All results below come from a machine-learned surrogate that estimates what the named method would give; none is a calculation or measurement. Some random noise has been added.

The estimated r2SCAN work of separation after relaxation for the Ni(111)/Hf-ended SrHfO3(010) (orthorhombic perovskite structure) boundary decorated with 12.0 atoms/nm² of C (remark: not checked against measurements) is about 0.6 J/m2.
The estimated r2SCAN+rVV10 prediction for the film-substrate work of separation (including relaxation, with the impurity remaining on the surface where it is more stable) of the Au(111)-on-C40-type TaSi2(10-11) interface carrying C at a dose of 1.8e14 cm^-2 (remark: this method has passed no lab check, and failed one on pairs that react) is 2.6 J/m2.
If you need the relaxed work of separation (cost per unit area of detaching the film, with the impurity on the more favourable face) for Re(0001) bonded to baddeleyite-type ZrO2(-111) with 6.8 atoms of F per square nanometre in between (remark: not checked against measurements), estimated r2SCAN gives about 1.52 J/m2.
As for the Rh(111)/MoN(10-11) (δ-MoN structure) junction incorporating S impurities at 8.5e14 cm⁻² (remark: this method has passed no lab check, and failed one on pairs that react), the relaxed interfacial work of separation with estimated r2SCAN+rVV10 comes out at about 2.15 J/m2.
Note on Sb(0001) on Ta2C(01-11) (anti-CdI2 structure) with 1.75 ML of Zr trapped beneath the film (remark: this method has passed no lab check, and failed one on pairs that react): work of separation (relaxed separated slabs minus the joined interface, per unit area, with the impurity on its preferred side) with estimated r2SCAN+rVV10 is 2.54 J/m².
Estimated r2SCAN predicts the relaxed separation energy per unit area for Al(001) on TaSi2(11-21) (C40 structure) with 4.3 atoms of B per square nanometre where the two meet (remark: not checked against measurements) to be about 1.9 J/m2.
Turning to the Cu(111)/rock salt-type CaO(001) interface after the addition of an amount of N equivalent to 1/4 ML (remark: not checked against measurements), the estimated r2SCAN relaxed interfacial work of separation amounts to 0.2 J/m².
For RuAl(110) on Hf-ended orthorhombic perovskite-type SrHfO3(101) with an amount of N equivalent to 0.85 ML where the two meet (remark: not checked against measurements), the estimated r2SCAN relaxed work of separation (impurity left on the energetically preferred surface) is 0.3 J/m².
The interfacial work of separation (both surfaces relaxed, impurity retained by the one that binds it more strongly) for Au(111)/α-MoB-type MoB(112) with H at an areal density of 10.4 nm^-2 between film and substrate (remark: this method has passed no lab check, and failed one on pairs that react), according to estimated r2SCAN+rVV10, is 1.4 J/m².
Density functional theory with estimated r2SCAN+rVV10 puts the relaxed separation work (lower of the values for leaving the impurity on the film or on the substrate) for an overlayer of Sn(100) on NbO(110) (niobium monoxide structure) with H at an areal density of 14.0 nm^-2 at the buried interface (remark: this method has passed no lab check, and failed one on pairs that react) at 0.9 J/m².
Density functional theory with estimated r2SCAN puts the relaxed adhesion energy (work per area to split the interface, minimized over which surface keeps the impurity) for Ag(111) on Ta-ended tungsten carbide-type TaN(10-11) with 5.3 atoms of O per square nanometre where the two meet (remark: not checked against measurements) at 0.8 J/m2.
According to estimated r2SCAN, the relaxed separation work (lower of the values for leaving the impurity on the film or on the substrate) for TiAl(101) on NiSi2(111) (fluorite structure) with 9.0 P atoms per square nanometre between them (remark: not checked against measurements) equals 1.3 J/m2.
Using estimated r2SCAN, we find that the relaxed separation energy per unit area for the Sn(100)/rock salt-type LiF(001) interface after the addition of 4.2e14 atoms/cm² of H (remark: not checked against measurements) is 0.1 J/m2.
The impurity-modified work of separation for the Ir(001)/corundum-type Al2O3(0001) interface with 0.80 ML of S (remark: this method failed a lab check: a work of adhesion's change between two substrates), according to estimated r2SCAN+rVV10, is 0.7 J/m2.
The relaxed work of separation obtained with estimated r2SCAN+rVV10 for the interface between Co(0001) and YOF(0001) (rhombohedral oxyfluoride structure) containing H at a coverage of 0.29 ML (remark: this method failed a lab check: a work of adhesion's change between two substrates) is 0.29 J/m2.
[estimated r2SCAN+rVV10] The work of separation (relaxed separated slabs minus the joined interface, per unit area, with the impurity on its preferred side) for La(001) in contact with La2O3(0001) (A-type sesquioxide structure) across an interface containing B impurities at 2.2e14 cm⁻² (remark: this method failed a lab check: a work of adhesion's change between two substrates) is 1.2 J/m².
Estimated r2SCAN+rVV10 predicts the relaxed adhesion energy (work per area to split the interface, minimized over which surface keeps the impurity) for Pt(001) deposited over 6.7e14 atoms/cm² of P on β-silicon nitride-type Si3N4(0001) (remark: this method failed its lab check) to be 1.3 J/m2.
